# Learned estimates of DFT results (not simulated directly)

Q: What does ML-r2SCAN give for trigonal RbY$_2$Ti$_3$N$_6$ (#156)?
A: The estimated band gap is 0.00 eV.